Crystal; Functional; Remark; Static relative permittivity
amorphous Ga₀.₃₉Ge₀.₃₅Te₀.₂₆; ML-r²SCAN; a learned potential made the glass; 19.8
amorphous Ga36Si9Se55; ML-r²SCAN; a learned potential made the glass; 11.3
amorphous In₀.₅₂Zn₀.₃₇Hf₀.₁₁O₁.₃₇; ML-r²SCAN; a learned potential made the glass; 16.0
amorphous Hf₀.₄₇Sr₀.₂₉In₀.₁₇Ti₀.₀₇O₁.₆₃; ML-r²SCAN; a learned potential made the glass; 16.4
amorphous Zr₀.₅₂Ge₀.₂₈W₀.₂O₂.₂; ML-r²SCAN; a learned potential made the glass; 14.0
amorphous Si34B22C37H7 at 2.540 g/cm³; ML-r²SCAN; a learned potential made the glass; 12.8
amorphous Hf₀.₅₆Ta₀.₃₇Zr₀.₀₇O₂.₁₉; ML-r²SCAN; a learned potential made the glass; 19.3
amorphous Si63Zn37 oxynitride with 39% N; ML-r²SCAN; a learned potential made the glass; 8.4
amorphous Si67Al33 oxide; ML-r²SCAN; a learned potential made the glass; 4.73
amorphous H₀.₅₂Te₀.₂₇Ge₀.₂₁; ML-r²SCAN; a learned potential made the glass; 14.8
amorphous Zn₀.₇Zr₀.₂₂W₀.₀₈O₁.₃₈; ML-r²SCAN; a learned potential made the glass; 17.0
amorphous Si₀.₇₇B₀.₁₉Al₀.₀₄O₁.₈₉; ML-r²SCAN; a learned potential made the glass; 3.75
amorphous Zr₀.₅₇Ga₀.₂₅Zn₀.₁₈O₁.₆₉₅; ML-r²SCAN; a learned potential made the glass; 19.3
amorphous In69Lu27Co4 oxide; ML-r²SCAN; a learned potential made the glass; 16.0
amorphous Zr59Si21Hf11Ti9 oxide; ML-r²SCAN; a learned potential made the glass; 17.6
amorphous Sn47Si22Lu21Y10 oxide; ML-r²SCAN; a learned potential made the glass; 12.7
amorphous Te₀.₅₂Se₀.₃₅Ge₀.₁₃; ML-r²SCAN; a learned potential made the glass; 20.4
amorphous Ga₀.₄₆Zn₀.₂₆Sn₀.₁₆In₀.₁₂O₁.₄₅; ML-r²SCAN; a learned potential made the glass; 13.2
amorphous Zr₀.₇₃Hf₀.₁₇Al₀.₁O₁.₉₅; ML-r²SCAN; a learned potential made the glass; 21.8
amorphous La₀.₄₂Ba₀.₃₇Te₀.₂₁; ML-r²SCAN; a learned potential made the glass; 18.4
amorphous As43Ta33Si24 oxide; ML-r²SCAN; a learned potential made the glass; 9.8
amorphous Ta40Zr36Ti24 oxide; ML-r²SCAN; a learned potential made the glass; 22.4
amorphous Ga₀.₃₆La₀.₃₄Sr₀.₃O₁.₃₅; ML-r²SCAN; a learned potential made the glass; 16.6
amorphous Sn₀.₅₁Si₀.₂₈Hf₀.₂₁Ox; ML-r²SCAN; a learned potential made the glass; 11.7